According to ML-r2SCAN+U, monoclinic Na$_3$Sr$_2$UO$_6$ (space group C2/m) has an electron effective mass of 6.3 m0. At the ML-r2SCAN meta-GGA level, monoclinic Ba$_2$Zr$_2$Ta$_2$P$_{12}$O$_{41}$ (space group C2) shows a bulk modulus B$_0$ of 47.6 GPa. According to ML-r2SCAN+U+rVV10, monoclinic Tl$_5$Fe$_2$AgICl$_{14}$ (space group C2/m) has a predicted band-gap energy of 0.09 eV. According to ML-r2SCAN meta-GGA, a-SiO$_2$/(Th,Ta)O$_x$/a-HfO$_2$ (Th:Ta = 75:25 in the interlayer) (remark: a learned potential made the glass; this method failed a lab check; the HfO2 is largely crystalline) has a threshold voltage shift of -0.331 V. According to ML-r2SCAN meta-GGA, Cd in contact with a-HfSiO$_4$ (remark: a learned potential made the glass) has a W$_{sep}$ (unrelaxed) of 0.28 J m-2. At the ML-r2SCAN+rVV10 level, the (0001) surface of KEuS2 (space group R-3m) shows a work function φ of 2.08 eV. According to ML-r2SCAN meta-GGA, tetragonal KAlOSe (space group P4/nmm) has a predicted band-gap energy of 3.16 eV. At the ML-r2SCAN meta-GGA level, the (101) surface of tetragonal Mg$_2$Ag$_3$ (space group I4/mmm) shows a work function φ of 3.92 eV. According to ML-r2SCAN+rVV10, the (130) surface of Cu3AsP (space group Cmcm) has a work function φ of 4.98 eV. According to ML-r2SCAN+rVV10 with HSE06 band edges, ZrN (100)/1L-MoTe$_2$ (remark: this method failed a lab check) has an n-type barrier height of 0.40 eV. According to ML-r2SCAN meta-GGA, BiWO4 (space group Cmmm) has a bulk modulus B$_0$ of 175 GPa. According to ML-r2SCAN+U, rhombohedral Bi$_2$CoSnO$_6$ (space group R3) (temp. 300 K) has a κ$_L$ (isotopically pure) of 3.09 W/mK. According to ML-r2SCAN with HSE06's shift, amorphous 48Ta$_2$O$_5$·27Nb$_2$O$_5$·16B$_2$O$_3$·9La$_2$O$_3$ (remark: a learned potential made the glass; this method failed a lab check) has a predicted Tauc band gap of 4.45 eV. According to ML-r2SCAN meta-GGA, orthorhombic Al$_2$Nb (space group Imma) has an E$_{form}$ of -0.31 eV/atom. At the ML-r2SCAN meta-GGA level, the (111) surface of cubic Al$_6$ZnIn (space group Fm$\bar{3}$m) shows a surface energy γ of 0.72 J m-2. According to ML-r2SCAN meta-GGA, the (0001) surface of MnMoO2 (space group R-3m) has a surface energy γ of 1.23 J m-2. According to ML-r2SCAN meta-GGA, the (110) surface of orthorhombic Tb$_3$GaO$_6$ (space group Cmc2$_1$) has a surface energy γ of 1.14 J m-2. At the ML-r2SCAN meta-GGA level, the N_Sc + Sc_N antisite pair in orthorhombic Sc$_2$Ti$_3$N$_4$ (space group Immm) (charge: 0) shows a close anti-site pair energy of 10.18 eV. At the ML-r2SCAN meta-GGA level, trigonal Ag$_3$AlGe$_2$ (space group P3) shows a rigidity modulus of 21.6 GPa. According to an ML model of a dielectric-dependent hybrid + spin-orbit coupling, the Ba$_{0.5}$Sr$_{0.5}$Hf$_{0.5}$Sn$_{0.5}$O$_3$/Sr$_{0.5}$Pb$_{0.5}$ZrO$_3$ heterojunction, coherently strained to (001)-oriented PbZr$_{0.5}$Hf$_{0.5}$O$_3$ (remark: this method failed a lab check) has a valence-band edge of the first layer above that of the second layer of -1.35 eV. According to ML-r2SCAN+rVV10, La$_2$SiO$_5$ ($\bar{1}$01) (X1 oxyorthosilicate structure) with an Au (111) overlayer (remark: this method failed a lab check) has an ideal work of separation (W$_{sep}$) of 0.73 J m-2. At the ML-r2SCAN meta-GGA level, a-SiO$_2$/(Ca,Sc)O$_x$/a-HfO$_2$ (Ca:Sc = 75:25 in the interlayer) (remark: a learned potential made the glass; this method failed a lab check; the HfO2 is largely crystalline) shows a threshold voltage shift of -0.694 V. According to an ML model of the study of adsorption in HSE06 (starting from r2SCAN's structures), the (010) surface of orthorhombic MgGa$_2$SiN$_4$ (space group Pmn2$_1$) has a HSE06 adsorption energy of CO of -0.73 eV. At the ML-r2SCAN meta-GGA level, CsSc2TaO6 (space group R-3) (remark: without LO-TO splitting) shows a highest-frequency Γ mode without LO–TO splitting of 758 cm-1.